Surrogate-model predictions

## TiN(110) with an Y(0001) overlayer
estimated r2SCAN+rVV10 results
remark: this method has passed no lab check, and failed one on pairs that react
W_sep: 3.68 J m⁻²